Surrogate-model predictions

Task: estimate the estimated HSE06 result for C on Si's site next to interstitial C in β-Si3N4 (space group P63/m).
Answer: binding energy for E_F pinned at mid-gap 2.98 eV

Task: estimate the estimated HSE06 result for Se replacing an As atom beside Mo in place of one Ga atom in zinc-blende GaAs.
Answer: binding energy (positive if they attract) (Mo_Ga(0) + Se_As(+1) → Mo_Ga–Se_As(+1)) 0.27 eV

Q: What does ML-predicted HSE06 give for an interstitial Mn atom immediately neighbouring one Sn atom in place of a host Ga atom in β-Ga2O3 (space group C2/m) (remark: shallow levels aren't counted)?
A: The E(+4/+3) − E_VBM is 1.01 eV.

Q: What does ML-predicted HSE06 give for a vacancy left by a missing O atom and Zn at a site normally held by Si side by side in α-quartz SiO2 (space group P3221) (remark: shallow levels aren't counted)?
A: The transition level above valence band (+1/0) is 1.65 eV.

Q: What does surrogate HSE06 give for one Na atom in place of a host Zr atom with substitutional Fe on the Zr site as its nearest neighbour in Hf0.5Zr0.5O2 in hafnia's polar orthorhombic form, with Hf and Zr in alternate (001) planes?
A: The binding energy for E_F pinned at mid-gap is -0.27 eV.

Q: What does ML-estimated HSE06 give for a vacancy of C next to interstitial Co in 4H-SiC?
A: The pair binding energy at total charge +3 is 0.05 eV.

Q: What does surrogate HSE06 give for vacancy-assisted W on Zn sites (with V_Zn), q = -3 in ZnS (zinc-blende)?
A: The diffusion barrier is 1.71 eV.

Q: What does surrogate r2SCAN give for the +3 state of mobile interstitial Re in wurtzite GaN?
A: The migration barrier is 1.42 eV.

Task: estimate the ML-predicted HSE06 result for O on the Si sublattice with P substituting for Ge as its nearest neighbour in SiGe, ordered as zinc blende (the real alloy is random) (remark: shallow levels aren't counted).
Answer: CBM-referenced depth of ε(0/-1) 0.39 eV

Q: What does ML-estimated HSE06 give for Zr on the Al sublattice immediately neighbouring an extra Fe atom between lattice sites in α-Al2O3?
A: The binding energy (attraction positive) for Zr_Al(+1) + Fe_i(+3) → Zr_Al–Fe_i(+4) is -1.21 eV.

Task: estimate the ML-estimated HSE06 result for the Ge-on-Al substitution as a nearest neighbour of one Al atom in place of a host N atom in wurtzite AlN.
Answer: binding energy of the 0 complex 2.12 eV

Task: estimate the estimated HSE06 result for the Y_Hf-Be_i pair in hafnon, HfSiO4.
Answer: complex binding energy with E_F at the conduction band's bottom -0.65 eV

Q: What does ML-predicted HSE06 give for Co at an interstitial site paired with interstitial Cu at nearest-neighbour distance in diamond cubic Si?
A: The binding energy (positive if they attract) (Co_i(+1) + Cu_i(0) → Co_i–Cu_i(+1)) is 0.29 eV.

Q: What does ML-HSE06 give for substitutional O on the N site adjacent to one Cl atom in an interstitial position in hexagonal BN?
A: The binding energy with pair and constituents neutral is 4.08 eV.

Task: estimate the ML-HSE06 result for the nearest-neighbour configuration of the Se vacancy and the Ni interstitial in 2H-WSe2 (space group P63/mmc).
Answer: pair binding energy (v_Se(-1) + Ni_i(0) → v_Se–Ni_i(-1)) 1.18 eV

Q: What does surrogate r2SCAN give for the interstitial Bi atom [+3] in anatase TiO2?
A: The rate-limiting migration barrier is 1.31 eV.